Machine-learning estimates, not calculations

At the surrogate r²SCAN+rVV10 level, Fd-3m Bi2Ru2O7(111) on Fm-3m Cu(110) shows a work of separation of 1.95 J/m^2. At the surrogate r²SCAN+rVV10 level, tetragonal niobium arsenide (103) on top of orthorhombic yttrium fluoride (101) (remark: this method failed a lab check: work of separation) shows a work of separation of 0.53 J/m^2. At the surrogate r²SCAN+rVV10 level, anti-ThCr2Si2-type Gd<sub>2</sub>BiO<sub>2</sub> (101) on top of trigonal zirconium ditelluride (0001) shows a work of separation of 0.71 J/m^2. According to surrogate r²SCAN+rVV10, hexagonal strontium (0001) on top of zircon gadolinium vanadate (100) (remark: this method failed a lab check: work of separation) has a work of separation of 1.83 J/m^2.